Estimates, from a fitted model

Each compound, then its ML-estimated volume per atom [Å³ per atom]
Rb2In5Ga3Se13: 29.0
orthorhombic SrLuAgS3 [Cmcm, No. 63]: 22.3
Nd6Al7FeGe3F29: 14.89
KH0.95Cl0.05: 23.1
CrC6SCl2O3: 18.28
K3Tb3PbS7: 26.4
Ba2NdOsO6: 15.21
K4SnH6: 19.27
NaAgTe: 25.6
Rb2ScAgPb2Cl10: 28.2
Rb2.85Cs0.15Ta2CuSe12: 29.4
NaCu6H5SCl2O2: 13.41
NaSmPdO3: 13.59
Tb3Co0.75Ni0.25GaS7: 20.4
NdLiGa4: 19.10
Cs2Si2SnBi2S10: 27.4
monoclinic MgH8Ti2Cr2Sb2O4 [P2_1/c, No. 14]: 12.40
Lu12Mo3PbO27: 12.97
Pr2Al0.5Si2.6N3.4O3.5: 13.04
Lu4TiO8: 12.90
K2MoF6: 15.68
Zn2Mo3Se4: 20.6
Na4Ga2Se5: 25.3
Ni2BPO6: 9.81